Surrogate-model predictions for materials that may not exist.

Crystal	Theory	Remark	Formation energy per atom (E_form) [eV per atom]
amorphous C22N19Mg35H24 at 2.138 g/cm³	ML-r²SCAN+rVV10	a learned potential made the glass	-0.45
melt-quenched amorphous tantalum scandium hafnium aluminum oxide (Sc/(Ta+Sc+Hf+Al) = 0.29, Hf/(Ta+Sc+Hf+Al) = 0.24, Al/(Ta+Sc+Hf+Al) = 0.12)	ML-r²SCAN+rVV10	a learned potential made the glass	-3.43
amorphous Zn85Si8Te7 oxide	ML-r²SCAN+rVV10	a learned potential made the glass	-1.73
melt-quenched amorphous Se-Te-Al (26 at.% Te and 12 at.% Al, balance Se)	ML-r²SCAN+rVV10	a learned potential made the glass	-0.18
amorphous S44Ge24Se32	ML-r²SCAN+rVV10	a learned potential made the glass	-0.18
melt-quenched amorphous aluminum sodium zinc oxide (Al0.9Na0.08Zn0.02O1.41)	ML-r²SCAN+rVV10	a learned potential made the glass	-3.14
melt-quenched amorphous Se-Ge-Te (32 at.% Ge and 19 at.% Te, balance Se)	ML-r²SCAN+rVV10	a learned potential made the glass	-0.12
melt-quenched amorphous Ba-H (23 at.% H, balance Ba, 1.873 g/cm3)	ML-r²SCAN+rVV10	a learned potential made the glass	-0.29